Surrogate-model predictions

We ran estimated r2SCAN+rVV10 on ThTe (110) (Pm-3m) on an Ag (100) (Fm-3m) substrate and found that its work of separation is 1.63 J/m². We ran estimated r2SCAN+rVV10 on Sr₂NI (10-14) (R-3m) on a KHgF₃ (110) (Pm-3m) substrate and found that its work of separation is 1.4 J/m².